Estimated by a model fitted to DFT

polar orthorhombic hafnia (Pca21, no. 29), W–La complex (WHf–LaHf) | ML-estimated HSE06 (remark: shallow levels aren't counted) | E_CBM - E(-/2-): 1.17 eV